Output of a DFT surrogate for real and hypothetical materials

ML-r2SCAN run on AgMnSi2B12 (space group Pnma) finished: elastic modulus = 321 GPa
ML-r2SCAN+rVV10 run on monoclinic GdCd2H7 (space group P21/c), T = 300 K finished: ρc_v = 2.04 MJ/(m³ K)
ML-r2SCAN+rVV10 run on monoclinic RhYCl6 (space group C2) finished: electron DOS effective mass = 5.9 m_e
ML-r2SCAN run on Ca2Cu2C (space group C2/c) finished: ρλ along the most favorable axis = 22.2 ×10⁻¹⁶ Ω m²